In place of calculations or measurements, all entries below give a machine-learned model's estimate of what the named method would yield. Some random noise has been added.

The entry for a vanadium atom occupying a Ga lattice site paired with a H atom occupying an As lattice site in CuAu-I ordered In0.5Ga0.5As (an ordered alloy) records the estimated HSE06 hybrid DFT complex binding energy (positive = bound) for neutral pair from neutral constituents as 0.80 eV.
The estimated HSE06 hybrid DFT value of the neutral-pair binding energy (positive when the pair is more stable than its separate neutral parts) for F occupying one Se site as a nearest neighbour of P occupying one Se site in ML WSe₂ is 1.6 eV.
System: the Pd–As complex (Pd_i–As_Ge) in rutile GeO2 (No. 136); functional: estimated HSE06 hybrid DFT; pair binding energy for neutral defects (energy cost of separating the pair): 0.9 eV.
For the pairing energy (positive if bound) for neutral pair from neutral constituents of the S–Bi complex (S<sub>i</sub>–Bi<sub>C</sub>) in 3C-silicon carbide, estimated HSE06 hybrid DFT yields 1.6 eV.
We report the estimated HSE06 hybrid DFT pair binding energy for neutral defects (positive means attraction) for Mg(Mo)–N(S) in molybdenite (molybdenum(IV) sulfide) (P6_3/mmc) as 0.5 eV.
